Learned estimates of DFT results for known or invented materials

NbWRhIr in I-4m2 | ML-r2SCAN | ħω_p 7.34 eV
Ba3Be3BiTe4 in Pbcm, no. 57 | ML-r2SCAN | ħω_p 1.82 eV
Rh4Pd in I4/mmm | ML-r2SCAN | ħω_p 7.66 eV
HfNiRhPt in Pmmm, no. 47 | ML-r2SCAN | ħω_p 4.07 eV
Ca6ScSb2 in P-62m, no. 189 | ML-r2SCAN+rVV10 | ħω_p 1.37 eV
BaZn4CuPd10Au2 in Immm, no. 71 | ML-r2SCAN | ħω_p 4.05 eV
Ca2GaBi2 in Cmc21 | ML-r2SCAN+rVV10 | ħω_p 2.85 eV
Nd2Th16ZnFe7 in P4mm | ML-r2SCAN | ħω_p 2.67 eV
Ce5Y5Be3Ni3 in P63mc, no. 186 | ML-r2SCAN | ħω_p 1.25 eV
Al2Cr12Fe in P-62c, no. 190 | ML-r2SCAN | ħω_p 1.35 eV
Sc4CoSnIr4Pt6 in P4/mmm, no. 123 | ML-r2SCAN | ħω_p 3.55 eV
Mg2Cu3Zn in P-3m1, no. 164 | ML-r2SCAN | ħω_p 8.16 eV